Estimated by a model fitted to DFT

formula; theory; remark; ideal work of separation [J/m2]
FePt(101) [P4/mmm] with a SrSn(001) [Cmcm] overlayer; surrogate r2SCAN+rVV10; -; 2
Ni3Si(110) [Pm-3m] with a WN(10-10) [P-6m2] overlayer; surrogate r2SCAN+rVV10; -; 3.16
RhSi(111) [P2_13] with a Be(0001) [P6_3/mmc] overlayer; surrogate r2SCAN+rVV10; -; 3.58
Fm-3m La(110) on P63/mmc Ru(0001); surrogate r2SCAN+rVV10; -; 3.37
LaMg3(111) [Fm-3m] with a LaZn(111) [Pm-3m] overlayer; surrogate r2SCAN+rVV10; -; 2.23
Na2Se(110) [Fm-3m] with a ScPd3(111) [Pm-3m] overlayer; surrogate r2SCAN+rVV10; this method failed a lab check: work of separation; 1.2
P-3m1 BaMg2Bi2(0001) on P63mc BeO(11-20); surrogate r2SCAN+rVV10; -; 0.47
BaNbO3(100) [Pm-3m] with a ScSe(100) [Fm-3m] overlayer; surrogate r2SCAN+rVV10; -; 1.29
OsSi(110) [P2_13] with a CaO2(001) [I4/mmm] overlayer; surrogate r2SCAN+rVV10; -; 4.46
K2MgH4(001) [I4/mmm] with a Pt(100) [Fm-3m] overlayer; surrogate r2SCAN+rVV10; this method failed a lab check: work of separation; 1.55
LaPd3(100) [Pm-3m] with a RuAl(110) [Pm-3m] overlayer; surrogate r2SCAN+rVV10; -; 3.56
Sr(001)/C40-type NbSi2(11−21) stack; surrogate r2SCAN+rVV10; this method has passed no lab check, and failed one on pairs that react; 1.62
Sn(100)/C-terminated antiperovskite-type Ti3AlC(111) stack; surrogate r2SCAN+rVV10; this method has passed no lab check, and failed one on pairs that react; 2.09
DyH2(110) [Fm-3m] with a Ga(111) [Cmce] overlayer; surrogate r2SCAN+rVV10; -; 1.52
Nb3Al2C(100) [P4_132] with a Pd(100) [Fm-3m] overlayer; surrogate r2SCAN+rVV10; -; 4.6
CoSi2(111) [Fm-3m] with a HfH2(112) [I4/mmm] overlayer; surrogate r2SCAN+rVV10; -; 2.85